Fe<sub>3</sub>Ni<sub>2</sub>Pd<sub>15</sub>Pt<sub>4</sub> (F-43m, cubic) by ML-DFT-r2SCAN → modulus of rigidity (G) 67 GPa
crystalline Mo<sub>3</sub>TiN<sub>4</sub> deposited on a-Al<sub>2</sub>O<sub>3</sub> by ML-DFT-r2SCAN (remark: a learned potential made the glass) → unrelaxed interfacial separation energy per unit area 1.44 J/m2
amorphous Al<sub>2</sub>O<sub>3</sub>/MgO-doped HfO<sub>2</sub> (14.3 mol% Al<sub>2</sub>O<sub>3</sub> and 9.1 mol% MgO) by ML-r2SCAN+rVV10 (remark: a learned potential made the glass) → E<sub>form</sub> -3.57 eV/atom
CdTe (110) covered by Gd<sub>3</sub>Si<sub>5</sub> by ML-DFT-r2SCAN → interface energy per unit area -0.07 J/m2
ZnGa<sub>2</sub>SnGe<sub>2</sub>F<sub>14</sub> (P-1, triclinic) by ML-DFT-r2SCAN → CBM effective mass 1.15 mₑ
CaMg<sub>2</sub>Au (Cmcm, orthorhombic), (041) surface by ML-DFT-r2SCAN → electron work function 3.17 eV
crystalline Zr3Hf on amorphous HfSiO4 with 2 O/nm² between them by ML-DFT-r2SCAN (remark: a learned potential made the glass; this method failed a lab check) → EWF 3.88 eV
Ag7Au8As (I4/mmm) by ML-DFT-r2SCAN → bulk modulus B 124 GPa
OsF4 (Fdd2), O on F's site by ML-DFT-HSE06 (remark: further charges may be stable) → ε(0/-) − E<sub>v</sub> 2.10 eV
Li3PaTi2Sb4S10 (P4/nmm) by ML-DFT-HSE06 → predicted bandgap energy 0.00 eV
C<sub>13</sub>H<sub>9</sub>ClN<sub>4</sub>OS (P-1, triclinic) by ML-DD-r2SCANH with spin-orbit coupling → predicted bandgap energy 4.48 eV
Mg<sub>2</sub>Ni<sub>3</sub>Sn (R-3m, rhombohedral) by ML-DFT-r2SCAN → predicted bandgap energy 0.00 eV
Ac<sub>3</sub>AlZn<sub>6</sub>Cr<sub>3</sub>Ge<sub>2</sub>O<sub>21</sub> (I-4m2, tetragonal) by ML-r2SCAN+U → E<sub>f</sub> -2.44 eV/atom
crystalline W<sub>3</sub>TaN<sub>4</sub> deposited on a-HfO<sub>2</sub>, with 7 interfacial O atoms per nm² by ML-DFT-r2SCAN (remark: a learned potential made the glass; this method failed a lab check) → EWF 5.16 eV
Ac2H2SeS (P-3m1), (01-12) surface by ML-r2SCAN+rVV10 → E<sub>vac</sub> − E<sub>VBM</sub> 5.00 eV
MgNi<sub>3</sub>HgO<sub>5</sub> (P1, triclinic) by ML-r2SCAN+U → bulk modulus B 166 GPa